Task: estimate the ML-r²SCAN result for Au2 Cu5 Pt4 (C2/m, monoclinic).
Answer: interband ε2 (1.25 eV) 36.2

Task: estimate the ML-r²SCAN result for Ca4 Cu3 Ga1 (Amm2, orthorhombic).
Answer: interband ε2 (1.25 eV) 19.3

Task: estimate the ML-r²SCAN result for La2PdFeGa (P4/nmm).
Answer: interband ε2 (1.25 eV) 28.0

Task: estimate the ML-r²SCAN result for Al1 Cu1 Ge2 La1 (I4̄m2, tetragonal).
Answer: interband ε2 (1.25 eV) 21.3

Task: estimate the ML-r²SCAN result for Al6 Mg1 Nb1 (P4/mmm, tetragonal).
Answer: interband ε2 (1.25 eV) 35.6

Task: estimate the ML-r²SCAN result for Cr1 Mn3 Y2 (P4/mmm, tetragonal).
Answer: interband ε2 (1.25 eV) 21.5

Q: What does ML-r²SCAN give for Si5ZrZn4 (P4/mmm)?
A: The interband ε2 (1.25 eV) is 34.7.

Q: What does ML-r2SCAN+rVV10 give for Au1 Se4 Y5 (I4/m, tetragonal)?
A: The interband ε2 (1.25 eV) is 21.2.

Task: estimate the ML-r²SCAN result for Al1 Pd2 Zn6 (C2/m, monoclinic).
Answer: interband ε2 (1.25 eV) 25.1

Q: What does ML-r²SCAN give for Zr10Zn7Ga2Co (Immm)?
A: The interband ε2 (1.25 eV) is 30.8.

Task: estimate the ML-r²SCAN result for Ca2 Ga4 In3 Sn1 (P4̄m2, tetragonal).
Answer: interband ε2 (1.25 eV) 26.0

Task: estimate the ML-r²SCAN result for Au1 B8 Ge1 Hf2 (P6/mmm, hexagonal).
Answer: interband ε2 (1.25 eV) 29.5

Q: What does ML-r²SCAN give for Dy1 Pd1 Sb1 (P6̄2m, hexagonal)?
A: The interband ε2 (1.25 eV) is 16.9.

Task: estimate the ML-r²SCAN result for Cu2 Ge4 La3 (C2/m, monoclinic).
Answer: interband ε2 (1.25 eV) 20.9

Q: What does ML-r²SCAN give for PmNiSi2 (Cmcm)?
A: The interband ε2 (1.25 eV) is 16.5.

Task: estimate the ML-r²SCAN result for Ba1 Mn1 Ni2 (R3̄m, rhombohedral).
Answer: interband ε2 (1.25 eV) 19.1

Task: estimate the ML-r²SCAN result for HfZn3P (Pm-3m).
Answer: interband ε2 (1.25 eV) 22.3

Q: What does ML-r²SCAN give for La3Ga2Ag4 (C2/m)?
A: The interband ε2 (1.25 eV) is 28.4.

Task: estimate the ML-r²SCAN result for Cu6 Ga10 La4 Sn6 Sr9 (P1̄, triclinic).
Answer: interband ε2 (1.25 eV) 23.9

Q: What does ML-r²SCAN give for Ag1 Sc1 (Pnma, orthorhombic)?
A: The interband ε2 (1.25 eV) is 26.3.

Q: What does ML-r²SCAN give for Ca1 Cu3 Sc2 (P4̄m2, tetragonal)?
A: The interband ε2 (1.25 eV) is 11.7.

Q: What does ML-r²SCAN give for Ba2 In4 Sb5 (Fmmm, orthorhombic)?
A: The interband ε2 (1.25 eV) is 18.5.

Task: estimate the ML-r²SCAN result for Ga1 Rh1 Ti6 (Cmmm, orthorhombic).
Answer: interband ε2 (1.25 eV) 39.6

Task: estimate the ML-r²SCAN result for Mg8RhGa2 (C2/m).
Answer: interband ε2 (1.25 eV) 34.3